compound; space group; functional; universal anisotropy index
HfPt9Rh2; #123; ML-r2SCAN meta-GGA; 0.3
CoIrSe4; #10; ML-r2SCAN+rVV10; 2.0
CuLaPd4Pt4Y6; #123; ML-r2SCAN meta-GGA; 0.15
Br6CrY; #5; ML-r2SCAN+U+rVV10; 2.2
MgNiO9ZnZr3; #143; ML-r2SCAN+U; 0.4
Ba2Ga3Pt4Zr; #115; ML-r2SCAN meta-GGA; 1.7
Br3CdFTl2; #71; ML-r2SCAN meta-GGA; 1.2
Mo2TaV; #146; ML-r2SCAN meta-GGA; 0.6
Nb4SiTe4; Pbam; ML-r2SCAN+rVV10; 5
As4Hg2SiSn; #82; ML-r2SCAN+rVV10; 0.7
InGa3; I4mm; ML-r2SCAN meta-GGA; 2.1
AsLaMg; #216; ML-r2SCAN meta-GGA; 0.3
CaCu2Zn9; #141; ML-r2SCAN meta-GGA; 0.13
Ga3Hf2Pt; #8; ML-r2SCAN meta-GGA; 0.5
As5Fe2Te2Y6; #139; ML-r2SCAN meta-GGA; 0.5
Ca2Pt2Zn; #71; ML-r2SCAN meta-GGA; 0.5
AuBi2Cs2; #63; ML-r2SCAN+rVV10; 0.9
BiP; R3m; ML-r2SCAN+rVV10; 2.5
F2Pd3Sb; #63; ML-r2SCAN meta-GGA; 2.9
Cu2F3Pt2; #15; ML-r2SCAN meta-GGA; 3
CuSn7Te8; #123; ML-r2SCAN+rVV10; 2.5
Co4Hf7Sc7Si10; #129; ML-r2SCAN meta-GGA; 0.20
AsPtTi3; #63; ML-r2SCAN meta-GGA; 0.9
AgCuS3Sn; #14; ML-r2SCAN meta-GGA; 1.2
Sc6GeS5; C2/m; ML-r2SCAN meta-GGA; 0.6
Ca2CoF6; #14; ML-r2SCAN+U; 1.4
MgPd3Sc2; #164; ML-r2SCAN meta-GGA; 0.4
Er5Si3; P63/mcm; ML-r2SCAN meta-GGA; 0.08
Ag7Ca2Ir7S15Se; #215; ML-r2SCAN meta-GGA; 0.5
Al4Hf2IrNi3; #115; ML-r2SCAN meta-GGA; 0.6
Cr9GaMn3S25Y2; #123; ML-r2SCAN+rVV10; 0.14
GaPdZr; #190; ML-r2SCAN meta-GGA; 0.19